Estimated by a model fitted to DFT

ML-estimated r2SCAN+rVV10 predicts that a film of fcc Cu(110) on anti-ThCr2Si2-type Gd$_{2}$BiO$_{2}$(103) has a work of separation of 1.5 J/m².
ML-estimated r2SCAN+rVV10 gives a film of B2 ErMg(111) on α-W(110) a work of separation of 3.3 J/m².
ML-estimated r2SCAN+rVV10 predicts that a film of cubic Laves phase ZrW$_{2}$(100) on hexagonal Pt$_{2}$Ge(10$\bar{1}$0) has a work of separation of 5.2 J/m².
ML-estimated r2SCAN+rVV10 gives a film of fcc Pd(110) on rhombohedral LaCuO$_{3}$(10$\bar{1}$4) a work of separation of 2.2 J/m².
ML-estimated r2SCAN+rVV10 gives a film of orthorhombic PtGe$_{2}$(010) on hexagonal PrBr$_{3}$(10$\bar{1}$0) (remark: this method failed a lab check: work of separation) a work of separation of 0.3 J/m².
ML-estimated r2SCAN+rVV10 predicts that Im-3m Ta(110) on Pm-3n Mo3Ge(111) has a work of separation of 4.7 J/m².
ML-estimated r2SCAN+rVV10 predicts that R-3m SnSb2Te4(0001) on Fm-3m MgS(100) has a work of separation of 0.3 J/m².
ML-estimated r2SCAN+rVV10 gives a film of tetragonal V$_{3}$B$_{2}$(100) on orthorhombic Li$_{2}$PdO$_{2}$(001) (remark: this method failed a lab check: work of separation) a work of separation of 3.2 J/m².
ML-estimated r2SCAN+rVV10 predicts that a film of hexagonal MoC(10$\bar{1}$0) on orthorhombic FeAl$_{3}$Si$_{2}$(001) has a work of separation of 3.5 J/m².
ML-estimated r2SCAN+rVV10 gives a film of fcc Co(111) on monoclinic ZrO$_{2}$(110) (remark: this method failed a lab check: work of separation) a work of separation of 1.3 J/m².
ML-estimated r2SCAN+rVV10 predicts that a film of cubic HfW$_{2}$(111) on γ′-Cu$_{3}$Al(100) has a work of separation of 4.2 J/m².
ML-estimated r2SCAN+rVV10 gives a film of tetragonal Nb$_{5}$Se$_{4}$(110) on hexagonal CuS(0001) a work of separation of 1.1 J/m².